crystal	method	remark	ΔE$_{form}$ [eV/atom]
amorphous As47P37Zn16 oxide	ML-r2SCAN+rVV10	a learned potential made the glass	-1.88
glassy 47.6Ga₂O₃·38.7SnO₂·13.7Al₂O₃	ML-r2SCAN+rVV10	a learned potential made the glass	-2.12
amorphous Sb37Ga11Ge6Se46	ML-r2SCAN+rVV10	a learned potential made the glass	-0.22
amorphous Ga$_{0.32}$As$_{0.06}$Se$_{0.62}$	ML-r2SCAN+rVV10	a learned potential made the glass	-0.47
amorphous B$_{0.54}$Ta$_{0.46}$O$_{1.96}$	ML-r2SCAN+rVV10	a learned potential made the glass	-2.76
amorphous S oxide	ML-r2SCAN+rVV10	a learned potential made the glass	-1.62
amorphous Ti54Ga29P17 oxide	ML-r2SCAN+rVV10	a learned potential made the glass	-2.81
amorphous Te$_{0.84}$Se$_{0.16}$	ML-r2SCAN+rVV10	a learned potential made the glass	0.12
amorphous Sr$_{0.14}$Sn$_{0.11}$Te$_{0.03}$Se$_{0.72}$	ML-r2SCAN+rVV10	a learned potential made the glass	-0.43
amorphous Nb$_{0.77}$Zr$_{0.23}$	ML-r2SCAN+rVV10	a learned potential made the glass	0.14
amorphous Pt56Zn44 oxide	ML-r2SCAN+rVV10	a learned potential made the glass	-1.28
amorphous La52Ga27Hf21 oxide	ML-r2SCAN+rVV10	a learned potential made the glass	-3.32
amorphous Si$_{0.44}$Ba$_{0.28}$P$_{0.23}$Ge$_{0.05}$O$_{1.84}$	ML-r2SCAN+rVV10	a learned potential made the glass	-2.90
amorphous Sc$_{0.41}$Si$_{0.24}$Se$_{0.35}$	ML-r2SCAN+rVV10	a learned potential made the glass	-1.13
amorphous Bi61Ba39 oxide	ML-r2SCAN+rVV10	a learned potential made the glass	-1.86
amorphous Zn$_{0.07}$As$_{0.25}$Sb$_{0.24}$Te$_{0.44}$	ML-r2SCAN+rVV10	a learned potential made the glass	0.02
amorphous Al83Hf11Y6 oxynitride with 32% N	ML-r2SCAN+rVV10	a learned potential made the glass	-2.65
amorphous Ga$_{0.8}$Nb$_{0.11}$Zr$_{0.09}$	ML-r2SCAN	a learned potential made the glass	-0.08
amorphous Ta$_{0.64}$La$_{0.21}$Al$_{0.15}$O$_{2.14}$	ML-r2SCAN+rVV10	a learned potential made the glass	-3.23
amorphous B79H21 at 2.096 g/cm³	ML-r2SCAN+rVV10	a learned potential made the glass	0.15
amorphous In$_{0.65}$Ge$_{0.26}$La$_{0.09}$O$_{1.63}$	ML-r2SCAN+rVV10	a learned potential made the glass	-1.96
amorphous Ti$_{0.41}$W$_{0.1}$S$_{0.49}$	ML-r2SCAN+rVV10	a learned potential made the glass	-1.10
amorphous Hf73Al16Ta11 oxide	ML-r2SCAN+rVV10	a learned potential made the glass	-3.58
amorphous Ge$_{0.22}$Si$_{0.4}$Se$_{0.38}$	ML-r2SCAN+rVV10	a learned potential made the glass	-0.09
amorphous Fe$_{0.55}$Ta$_{0.12}$W$_{0.08}$B$_{0.25}$	ML-r2SCAN	a learned potential made the glass	0.03
amorphous Ge55La24Mg21 oxide	ML-r2SCAN+rVV10	a learned potential made the glass	-2.47
amorphous P49Si43B8 oxide	ML-r2SCAN+rVV10	a learned potential made the glass	-2.56
amorphous Ga$_{0.41}$Zr$_{0.21}$Ta$_{0.2}$B$_{0.18}$O$_{1.8}$	ML-r2SCAN+rVV10	a learned potential made the glass	-2.69
amorphous Ge$_{0.06}$Sb$_{0.18}$Se$_{0.76}$	ML-r2SCAN+rVV10	a learned potential made the glass	-0.07
amorphous Si64Ga19Ba9Al8 oxynitride with 53% N	ML-r2SCAN+rVV10	a learned potential made the glass	-1.84
amorphous Si$_{0.18}$As$_{0.15}$Te$_{0.57}$Se$_{0.1}$	ML-r2SCAN+rVV10	a learned potential made the glass	0.01
amorphous Zn$_{0.9}$Ga$_{0.1}$O$_{1.05}$	ML-r2SCAN+rVV10	a learned potential made the glass	-1.58